Rough figures, taken from calculations and perturbed at random.

Based on approximate DFT (r2SCAN), the E(dopant in In0.5Ga0.5P) − E(dopant in GaAs) for F_i at the In0.5Ga0.5P/GaAs(001) heterointerface (1.56 x 10^14 cm^-2) is estimated at -0.10 eV.
The approximate hybrid DFT (HSE06) dopant energy difference (Si0.75Ge0.25 interior minus Si interior) for Ga substituting for Ge or Si at the Si0.75Ge0.25/Si(001) heterointerface (1.69 x 10^14 cm^-2) (remark: the alloy is an ordered stand-in) is about -0.3 eV.
When Br_i at the Si0.75Ge0.25/Si(001) heterointerface (1.69 x 10^14 cm^-2) (remark: the alloy is an ordered stand-in) is treated with approximate hybrid DFT (HSE06), the dopant energy difference (Si0.75Ge0.25 interior minus Si interior) is -0.19 eV.
If approximate DFT (r2SCAN) is used for N substituting for Ge or Si at the Si0.75Ge0.25/Si(110) heterointerface (1.19 x 10^14 cm^-2) (remark: another sort of site lies lower; the alloy is an ordered stand-in), the resulting dopant energy difference (Si0.75Ge0.25 interior minus Si interior) is about -0.2 eV.
We report the approximate hybrid DFT (HSE06) dopant energy difference (Si0.5Ge0.5 interior minus Si interior) for Se in place of Ge or Si at the interface of Si0.5Ge0.5 on Si(111) (1.95×10¹⁴ per cm²) (remark: the alloy is an ordered stand-in) as about 0.1 eV.
Based on approximate DFT (r2SCAN), the dopant energy difference (Si0.5Ge0.5 interior minus Si interior) for Mg substituting for Ge or Si at the Si0.5Ge0.5/Si(111) heterointerface (1.95 x 10^14 cm^-2) (remark: the alloy is an ordered stand-in) is estimated at about -0.60 eV.
In this work, the impurity energy in bulk germanium relative to bulk silicon for S incorporated on Ge or Si sites at the boundary between the Ge layer and the underlying Si(001) (1.69 x 10^14 cm^-2) at the approximate hybrid DFT (HSE06) level is -0.02 eV.
Here the impurity energy in bulk germanium relative to bulk silicon for Sb incorporated on Ge or Si sites at the boundary between the Ge layer and the underlying Si(001) (1.69 x 10^14 cm^-2) is given by approximate DFT (r2SCAN) as 0.2 eV.
The dopant energy difference (Si0.5Ge0.5 interior minus Si interior) obtained with approximate hybrid DFT (HSE06) for Bi in place of Ge or Si at the interface of Si0.5Ge0.5 on Si(001) (1.69×10¹⁴ per cm²) (remark: the alloy is an ordered stand-in) is 0.06 eV.
Approximate DFT (r2SCAN) | H_i at the In0.25Ga0.75As/GaAs(001) heterointerface (1.56 x 10^14 cm^-2) | E(dopant in In0.25Ga0.75As) − E(dopant in GaAs) | -0.12 eV
Result for Al0.25Ga0.75N on (0001) GaN with P substitution for N at the interface (2.85 x 10^14 cm^-2), approximate DFT (r2SCAN) level, E(dopant in Al0.25Ga0.75N) − E(dopant in GaN): about 0.44 eV.
[approximate DFT (r2SCAN)] The dopant energy in bulk Ge relative to bulk Si0.25Ge0.75 for Te in place of Ge or Si at the interface of Ge on Si0.25Ge0.75(001) (1.59×10¹⁴ per cm²) (remark: the alloy is an ordered stand-in) is about 0.0 eV.
The predicted dopant energy in bulk Si relative to bulk Si0.75Ge0.25 for Te substituting for Ge or Si at the Si/Si0.75Ge0.25(001) interface (1.66 x 10^14 cm^-2) (remark: the alloy is an ordered stand-in), using approximate hybrid DFT (HSE06), is about 0.0 eV.
Method: approximate DFT (r2SCAN); property: dopant energy difference (Si0.75Ge0.25 interior minus Si interior); structure: Sb in place of Ge or Si at the interface of Si0.75Ge0.25 on Si(001) (1.69×10¹⁴ per cm²) (remark: the alloy is an ordered stand-in); value: -0.03 eV.
Estimated E(dopant in In0.5Al0.5As) − E(dopant in InP) for B_Al or B_In at the In0.5Al0.5As/InP(001) interface (1.43 x 10^14 cm^-2) (approximate hybrid DFT (HSE06)): 0.01 eV.
For Cd_Ga or Cd_In at the In0.5Ga0.5As/InP(001) interface (1.43 x 10^14 cm^-2), approximate DFT (r2SCAN) gives the E(dopant in In0.5Ga0.5As) − E(dopant in InP) as -0.38 eV.
